Output of a DFT surrogate for materials that may not exist (not calculations)

We ran ML-DFT-HSE06 on MgSn2HgSb4 (I-42d) and found that its predicted band gap is 0.20 eV.
We ran ML-DFT-HSE06 on C12H15NO8S (P21) and found that its predicted band gap is 4.97 eV.